At the ML-r2SCAN meta-GGA level, Y₃Au in contact with amorphous HfO₂, with 4.5 O/nm² at the interface (remark: a learned potential made the glass) shows a unrelaxed work of separation of 3.91 J/m².

According to an ML model of a dielectric-dependent hybrid with spin–orbit coupling, β-AlGaO3/β-Al0.5In0.5GaO3 on β-AlGaO3(001) (remark: this method failed a lab check) has a hole barrier from the first layer into the second of -0.46 eV.

At the ML-r2SCAN meta-GGA level, Ba₂LiPO₄ in Pnma shows an electronic permittivity of 3.55.

At the ML-r2SCAN+rVV10 with HSE06 band edges level, the Cr(110)/Y₂Si₂O₇(111) interface shows an electron barrier of 1.94 eV.

According to ML-r2SCAN+U, PtSn₅O₁₂ in F222 has a shear modulus of 86 GPa.

According to ML-r2SCAN+rVV10, amorphous Hf53Ti31Ba16 oxide (remark: a learned potential made the glass) has a formation energy of -3.58 eV/atom.

At the ML-r2SCAN meta-GGA level, LaGa2 on F-terminated diamond(110) shows an interface energy of -4.24 J/m².

At the ML-HSE06 hybrid DFT level, FeAg₂BTeS₃ in P1̄ shows an electronic permittivity of 8.2.

According to ML-r2SCAN+rVV10, the (0001) surface of HgNpSnCl6 in P312 has an ionization energy of 6.31 eV.

At the ML-r2SCAN+rVV10 level, FrCs₂KH₄ in I4/mmm shows an electron effective mass of 0.48 electron masses.

At the ML-HSE06 hybrid DFT level, the Cl_Br defect in TmYO₂BrCl in P3m1 (remark: further charges may be stable; 4f levels left out) shows a transition level above valence band (+1/0) of 0.63 eV.

According to an ML model of a dielectric-dependent hybrid with spin–orbit coupling, BiAl₀.₇₅Sc₀.₂₅O₃/LaAl₀.₇₅Y₀.₂₅O₃, strained to Ba₀.₅Pb₀.₅Sn₀.₅Ti₀.₅O₃ (001) (remark: this method failed a lab check) has an electron barrier from the first layer into the second of 2.36 eV.

At the ML-r2SCAN meta-GGA level, RhIrCuGa in F-43m shows a formation energy of -0.28 eV per atom.

According to ML-HSE06 hybrid DFT, Li₆Sc₃Mn₂Bi₃S₁₆ in R3̄m has a predicted band gap of 0.38 eV.

At the ML-RPBE level, the Y₂GaGe (100) surface in Amm2 shows an adsorption energy of N by RPBE of -0.83 eV.

According to ML-r2SCAN meta-GGA, ReO3 on Si(001), with segregated Sb has an interface energy of -2.09 J/m².

According to ML-HSE06 hybrid DFT, a-Se₄₆As₃₀Ge₁₅Si₉ (remark: a learned potential made the glass) has a predicted gap without tail states of 2.08 eV.

According to ML-r2SCAN meta-GGA, Ca₄V in I4/mmm has a bulk modulus of 21.0 GPa.

At the ML-r2SCAN meta-GGA level, crystalline W₃PdN₄ in contact with amorphous ZrO₂ (remark: a learned potential made the glass; this method failed a lab check) shows an effective work function of 4.27 eV.

At the ML-r2SCAN+U level, Ca3Cd2CuO6 in C2/c shows a predicted band gap of 1.77 eV.

At the ML-HSE06 hybrid DFT level, BaV10O15 in Cmce shows a predicted band gap of 1.52 eV.

According to ML-r2SCAN meta-GGA, InWN2 in P-6m2 has a phonon-limited resistivity at 300 K of 23.0 μΩ cm.

According to ML-r2SCAN meta-GGA, Ni₆Zn₅Ge in P321 has a phonon-limited resistivity at 300 K of 9.2 μΩ cm.

According to ML-r2SCAN+rVV10 with HSE06 band edges, the Gaᵢ defect in LiGaTe₂ in Pna2₁ (at the chemical potential limit most favorable to the defect) (remark: further charges may be stable) has a formation energy with Fermi level in mid gap of 1.70 eV.

According to ML-r2SCAN+rVV10, CuAl₂(110) grown on Cu₂CdSnTe₄(001) (remark: this method failed a lab check) has a work of separation of 0.97 J/m².

At the ML-r2SCAN meta-GGA level, BeLa2O4 in Fd-3m shows a bulk modulus of 128 GPa.

According to ML-HSE06 with spin–orbit coupling, AlAsP (P fraction 0.0625)/AlGaP (Al fraction 0.9375), strained to GaAs (001) (remark: this method failed a lab check) has an electron barrier from the first layer into the second of -0.39 eV.

At the ML-r2SCAN meta-GGA level, Zr₅Bi₄ in C2/m shows a formation energy of -0.42 eV per atom.

At the ML-r2SCAN meta-GGA level, AlV₁₂In₅Ge₆ in P1̄ shows a formation energy of -0.20 eV per atom.

At the ML-r2SCAN+rVV10 level, a-Ga₂O₃-ZnO-Ta₂O₅ (molar ratio 45.2:38.7:16.1) (remark: a learned potential made the glass) shows a Young's modulus of 98 GPa.

At the ML-r2SCAN meta-GGA level, the Gd₂Si₂O₇ (010) surface in C2/m shows a surface energy of 1.34 J/m².

At the ML-r2SCAN+rVV10 with HSE06 band edges level, the Br_S defect in Y₂MgS₄ in Fd3̄m (remark: further charges may be stable) shows a transition level above valence band (+1/0) of 2.73 eV.